Estimated by a model fitted to DFT

Compound	Theory	Remark	Work of separation [J/m²]
LaNi2(111)/SrAg5(0001) interface	ML-predicted r2SCAN+rVV10	-	2.06
RhTe(10-10)/Mg3NF3(100) interface	ML-predicted r2SCAN+rVV10	this method failed a lab check: work of separation	0.33
TiN(001) on top of Y2SiO5(001)	ML-predicted r2SCAN+rVV10	this method failed a lab check: a work of adhesion's change between two substrates	0.97
I-42d SiO2(100) on Aea2 Si2CN4(100)	ML-predicted r2SCAN+rVV10	-	1.87